Estimated by a model fitted to DFT

compound; theory; remark; result
orthorhombic BaCu2Se2 (101) on an orthorhombic Ag2BaSnS4 (010) substrate; ML-estimated r2SCAN+rVV10; -; separation work 0.72 J m⁻²
hexagonal Zr5Al3C (0001) on a hexagonal Re (0001) substrate; ML-estimated r2SCAN+rVV10; -; separation work 4.41 J m⁻²
Fm-3m Au(110) on P213 RhSi(110); ML-estimated r2SCAN+rVV10; -; separation work 2.48 J m⁻²
film of RuAl (110) on MoN (10−10); ML-estimated r2SCAN+rVV10; this method has passed no lab check, and failed one on pairs that react; ideal work of separation (W_sep) 3.26 J m⁻²